Provenance: each value below was estimated by a machine-learned model emulating the named method, and none was calculated or measured. Some random noise has been added.

Our ML-predicted r2SCAN estimate of the relaxed work of adhesion for the W(110)-on-Si-terminated CoSi(111) interface carrying titanium impurities at 1.3e15 cm⁻² (remark: not checked against measurements) is 4.52 J m⁻².
The ML-predicted HSE06 functional places the binding energy (positive if they attract) (between neutral defects) for Se-site Br neighboring a W self-interstitial (Br_{Se}–W_{i}) in 2H-WSe2 (P63/mmc) at 0.2 eV.
The ML-predicted r2SCAN value of the solute segregation energy (energy with the dopant at its preferred interface site less that with it in the semiconductor) for the germanium-on-Si substitution sitting between the NiGe film and the Si(001) surface (remark: an idealized interface) is 0.0 eV.
System: the interface between Au(001) and Ni<sub>2</sub>B(112) containing nitrogen at a coverage of 1.10 ML (remark: this method has passed no lab check, and failed one on pairs that react); functional: ML-predicted r2SCAN+rVV10; relaxed interfacial work of separation: 0.9 J m⁻².
With the ML-predicted HSE06 functional, the binding energy Eb (positive = bound) for neutral defects for the Y–Zr complex (Y_Ge–Zr_i) in zinc-blende Si0.5Ge0.5 (F-43m, compositionally ordered alloy) works out to 2.6 eV.
The ML-predicted HSE06 result for the interstitial trapping energy of the defect in Si (elemental silicon) made by adding hydrogen at an interstitial site to the vacancy-centred B2V cluster (remark: all defects neutral) is 2.9 eV.
The association energy (positive means attraction) for neutral defects that ML-predicted HSE06 assigns to a complex of a substitutional P dopant and a substitutional Bi dopant in Ge is 0.42 eV.
